| crystal | space group | system | theory | E_f [eV] |
|---|---|---|---|---|
| tetragonal LaRuGeN | P4/nmm | neutral N vacancy, N-rich | ML-r2SCAN | 2.12 |
| Ba4Co3O10 | I4/mmm | neutral O vacancy, O-rich | ML-r2SCAN | 0.00 |